Machine-learning estimates, not calculations

compound  space group  system  functional  E_b (energy cost of separating the pair) for neutral defects [eV]
beta-gallium(III) oxide  C2/m  Al–Cl complex (Al_Ga–Cl_i)  ML-estimated HSE  0.15